Estimates, from a fitted model

# ML-estimated ionization potential [electron-volts]; ML-estimated bulk modulus [GPa]; ML-estimated formation enthalpy per atom [eV/atom]; ML-estimated Debye θ [kelvin]
TiSe1.8S0.2 5.95 41.6 -1.25 240
Cl3HgRb (P6522, hexagonal) 7.48 24.5 -1.41 157
I13InRb4Sb2 5.96 12.7 -0.93 112
HNdO5Se (P21/c, monoclinic) 8.43 73 -1.98 353
Al4Sn3 (Fd-3m, cubic) 4.72 56 0.02 289
carbon diselenide (CSe2) 6.63 5.8 0.55 107
Br8Na3Nb 7.16 12.6 -1.43 139
BaAgSeF 4.82 53 -2.23 229
Ga2La2P6Sr3 4.27 58 -1.20 301